Task: estimate the ML-r²SCAN+rVV10 result for Sn13PH11ClO2F3 (P-1).
Answer: hole effective mass m_h* 1.07 m_0